ML-r²SCAN gives BiIr2Ga8 [Immm] a stiffness matrix element C12 of 69 GPa.

ML-r²SCAN predicts that Ca2AgNbO6 [P1] has a stiffness matrix element C66 of 51.8 GPa.

ML-r2SCAN+rVV10 gives PtSe2Tl2 [Pbam] an ε_2^inter(1.25 eV) of 8.3.

ML-r²SCAN gives NiSe2Zr6 [P-62m] a CIELAB lightness L* of 79.2.

ML-r2SCAN+U+rVV10 shifted to the HSE06 gap predicts that Cl4I8In2Mn2Sr [C2/m] has a static electronic birefringence of 0.123.

ML-r²SCAN gives Ba2RuN4 [Ibam] a small-sphere absorption in water over the 700–1350 nm range of 7.17 μm²/μm³.

ML-r2SCAN+U predicts that MgMo2O6 [Pmn21] has a vibrational Helmholtz energy A_vib at 100 K of 70.0 meV/atom.

ML-r²SCAN gives Al3Ti4V [Cmmm] a stiffness matrix element C12 of 58 GPa.

ML-r2SCAN+U gives La2NiO3F2 [Cccm] an E(next same-spin CB) − E(lowest CB) of 0.15 eV.

ML-r²SCAN gives InRh4Sb3Y2 [P-4m2] a cohesive energy of 4.79 eV atom⁻¹.

ML-r2SCAN+rVV10 with HSE06 band edges gives hexagonal PtSb (10-10)/rhombohedral BaTiF6 (11-20) (remark: this method failed a lab check) a hole Schottky barrier of 5.67 eV.

ML-r2SCAN+U+rVV10 gives Br6Cl9Cr5Rb3Tl2 [Pnma] a stiffness matrix element C13 of 15 GPa.

ML-r2SCAN+rVV10 predicts that the (100) Ba2InScTe5 surface [Cmc21] has a predicted surface bandgap E_g of 0.94 eV.

ML-r2SCAN+rVV10 predicts that Ag3F7Mn [P4/mnc] has a saturation magnetisation μ_0M_s of 0.201 T.

ML-HSE gives the O_As defect in As4Ca3Ge2 [P21/c] (remark: further charges may be stable) a trap depth E_c − E_t (0/-) of 0.48 eV.

ML-r2SCAN+rVV10 with HSE06 band edges gives a film of trigonal CaZn2P2 (0001) on α-Cr2O3 (0001) a conduction band offset ΔE_c (positive if lower in Cr2O3) of -0.78 eV.